# Approximate values from a learned model for real and hypothetical materials (not first-principles results)

Ag2Ge(VO4)2 (P-3) by ML-r2SCAN -> εs 11.1